ML-r²SCAN gives intermetallic Sc₄MgCu₂Ag (R3̄m, rhombohedral) a bulk resistivity × electron mean free path of 13.2 ×10⁻¹⁶ Ω m².